# Neural-network predictions for real and hypothetical materials

- triclinic AgAu2GeF8 (#2): ML-r²SCAN (remark: without LO-TO splitting) highest optical phonon frequency at Γ 632 cm⁻¹